Source of all values: a machine-learned model estimating the named method's output, not calculations or measurements. Some random noise has been added.

For substitutional Ti on the Hf site paired with substitutional Fe on the Hf site in m-HfO2, the ML-estimated HSE06 binding energy E_b (> 0 is attractive) for neutral defects is 0.6 eV.
The binding energy E_b for neutral defects (isolated defects minus complex) obtained with ML-estimated HSE06 for a Sn atom occupying an Y lattice site neighboring a Sc interstitial defect in cubic Y₂O₃ is 1.9 eV.
ML-estimated HSE06 puts the E$_b$ (positive if bound) for neutral defects for Fe on Si's site next to Se on C's site in 3C-SiC (F-43m) at about 3.3 eV.
If ML-estimated HSE06 is used for the Li–F complex (Li_{i}–F_{O}) in rutile GeO2 (P4_2/mnm, No. 136), the resulting binding energy of the complex (> 0 is attractive) for neutral pair from neutral constituents is 0.3 eV.
Question: For the vacancy-Au pair (V(P)–Au(In)) in ZB InP, what is the pair binding energy (isolated defects minus complex) for neutral defects in ML-estimated HSE06? Answer: 1.2 eV.
Applied to a substitutional In impurity adjacent to a substitutional Mn impurity in C (carbon) (No. 227), ML-estimated HSE06 gives the binding energy of the complex (isolated defects minus complex) for neutral pair from neutral constituents as 2.3 eV.
ML-estimated HSE06 puts the pair stabilization energy (energy saved by combining two neutral defects into a neutral complex) for one iron atom in place of a host Te atom in the first coordination shell of an adsorbed tantalum atom in ML MoTe$_2$ at 2.15 eV.
Entry for a defect pair of Br at the N position and Sb at the N position (Br_N–Sb_N) in c-BN: ML-estimated HSE06 pairing energy (neutral pair from neutral constituents, positive = bound) = -0.2 eV.
If ML-estimated HSE06 is used for a complex of an oxygen interstitial defect and a titanium interstitial defect (Oᵢ–Tiᵢ) in 2H-tungsten(IV) selenide, the resulting binding energy (positive if they attract) (between neutral defects) is 2.72 eV.
Our ML-estimated HSE06 estimate of the association energy (neutral pair from neutral constituents, > 0 is attractive) for the N_O–Te_O complex in beta-Ga2O3 is about 0.4 eV.
Estimated pairing energy (energy released on pairing) for neutral pair from neutral constituents for H on Te's site next to interstitial Zn in zinc-blende CdTe (F-43m) (ML-estimated HSE06): 1.44 eV.
The binding energy (positive if they attract) (between neutral defects) that ML-estimated HSE06 assigns to a lithium interstitial adjacent to a substitutional ruthenium impurity at the aluminum site in rhombohedral lanthanum aluminate (R3̄c) is 0.7 eV.
Evaluating the E_b for neutral defects (positive means attraction) for F on O's site next to H on O's site in tetragonal SrTiO3 (I4/mcm) with ML-estimated HSE06 gives about 1.4 eV.
Method: ML-estimated HSE06; property: binding energy (neutral defects, isolated defects minus complex); structure: the Alᵢ–Naᵢ pair in alpha-GaN; value: about 1.6 eV.
